Surrogate-model predictions (not calculations):

With ML-r2SCAN shifted to the HSE06 gap, we obtain for BeGeS2 (Pmc2_1) a refractive index at 589 nm of 3.19.
With ML-r2SCAN shifted to the HSE06 gap, we obtain for RhSiSe (P2_1/c) a refractive index at 589 nm of 4.72.
With ML-r2SCAN shifted to the HSE06 gap, we obtain for Cr2O4F (C2/c) a refractive index at 589 nm of 2.70.
Calculations on FrLaPo2 (R-3m) with ML-r2SCAN shifted to the HSE06 gap with spin–orbit coupling yield a refractive index at 589 nm of 3.30.
With ML-r2SCAN+rVV10 shifted to the HSE06 gap, we obtain for Sr2MgSb2 (Cmc21) a refractive index at 589 nm of 3.61.
With ML-r2SCAN+U shifted to the HSE06 gap, we obtain for Li4MnPtO6 (C2) a refractive index at 589 nm of 2.34.
Calculations on Si2HO2Cl3 (C2/c) with ML-r2SCAN+rVV10 shifted to the HSE06 gap yield a refractive index at 589 nm of 1.61.
With ML-r2SCAN+rVV10 shifted to the HSE06 gap, we obtain for Rb2SnBr4F2 (C2/m) a refractive index at 589 nm of 1.78.
Calculations on NaSi3O3N3H3Br (P6_3/mmc) with ML-r2SCAN shifted to the HSE06 gap yield a refractive index at 589 nm of 1.70.
With ML-r2SCAN+U+rVV10 shifted to the HSE06 gap, we obtain for rubidium gallium tetrachloride (Pnma) a refractive index at 589 nm of 1.66.
Calculations on AsKPdS2 (Imm2) with ML-r2SCAN+rVV10 shifted to the HSE06 gap yield a refractive index at 589 nm of 3.07.
With ML-r2SCAN shifted to the HSE06 gap, we obtain for Sr5Sn3O12 (Pnma) a refractive index at 589 nm of 1.91.
With ML-r2SCAN+rVV10 shifted to the HSE06 gap, we obtain for Sr4AsS2I (I4/mmm) a refractive index at 589 nm of 2.50.
Calculations on KBa2P5O15 (Pc) with ML-r2SCAN shifted to the HSE06 gap yield a refractive index at 589 nm of 1.60.
With ML-r2SCAN+rVV10 shifted to the HSE06 gap, we obtain for CsTlGeSeS2 (R3) a refractive index at 589 nm of 2.49.
With ML-r2SCAN+rVV10 shifted to the HSE06 gap, we obtain for C4H15N5O5S (P-1) a refractive index at 589 nm of 1.63.
Calculations on K2Rb2HgAs2 (R-3m) with ML-r2SCAN+rVV10 shifted to the HSE06 gap yield a refractive index at 589 nm of 2.91.
Calculations on ScNbO3 (Pnma) with an ML model of an independent-particle absorption spectrum (r2SCAN, shifted to HSE06's gap) yield a refractive index at 589 nm of 3.24.
With ML-r2SCAN shifted to the HSE06 gap, we obtain for Sr3SeO6 (P2_1/c) a refractive index at 589 nm of 1.88.
Calculations on CoB3O4N (Amm2) with ML-r2SCAN shifted to the HSE06 gap yield a refractive index at 589 nm of 1.85.
Calculations on C12H13OsN2O4 (P2_1) with ML-r2SCAN+rVV10 shifted to the HSE06 gap yield a refractive index at 589 nm of 1.99.
Calculations on Al2Bi2Se6 (R3) with ML-r2SCAN+rVV10 shifted to the HSE06 gap yield a refractive index at 589 nm of 3.94.
With ML-r2SCAN shifted to the HSE06 gap, we obtain for La4Al2O9 (P21/c) a refractive index at 589 nm of 1.88.
Calculations on HgMoTe2 (P-6m2) with ML-r2SCAN+rVV10 shifted to the HSE06 gap yield a refractive index at 589 nm of 4.32.